Estimated by a model fitted to DFT

1. monoclinic hafnia in P21/c, Na(Hf)–Zr(Hf) pair: ML-DFT-HSE06 (remark: shallow levels aren't counted) trap level Et − Ev (−/3−) 1.63 eV
2. 4H-silicon carbide in P63mc, Fe(C)–Y(Si) pair: ML-estimated DFT-HSE06 (remark: shallow levels aren't counted) acceptor ionization energy (0/−) 2 eV